Estimates from a network trained on simulations for materials that may not exist.

Crystal, Space group, Method, Resistivity at 300 K [μΩ cm]
Ti2CCl, #123, ML-GGA-PBEsol, 27.9
HfRhPt2, #123, ML-r²SCAN, 13.9
Zr2TiVN4, #166, ML-r²SCAN, 49
Pd5CuZr2, #55, ML-r²SCAN, 26.9